| Crystal | Space group | System | Functional | Remark | Result |
|---|---|---|---|---|---|
| amorphous Si66Al22Y12 oxynitride with 50% N | - | - | ML-r2SCAN with HSE06's shift | a learned potential made the glass; this method failed a lab check | predicted Tauc gap 4.80 eV |
| YIr deposited on ZnO (0001) | - | - | ML-r2SCAN with HSE06 band edges | this method failed a lab check | electron barrier -0.54 eV |
| amorphous Ga77Te23 | - | - | an ML model of a learned potential | - | density 4.99 g/cm³ |
| BaGeO3 | C2/c | K on Ba's site, in the growth that favours it most | ML-r2SCAN with HSE06 band edges | further charges may be stable | formation energy with Fermi level in mid gap 0.52 eV |
| ThTi7O16 | P1 | - | ML-r2SCAN | - | formation energy -3.40 eV per atom |
| Ta on GaN(0001) | - | - | ML-r2SCAN with HSE06 band edges | this method failed a lab check | electron barrier 0.58 eV |
| Ba2MgH6 | R-3m, no. 166 | - | ML-r2SCAN+rVV10 | - | bulk modulus 39.3 GPa |
| Ca3OsO5 | P3121, no. 152 | - | ML-HSE06 | - | electronic permittivity 4.31 |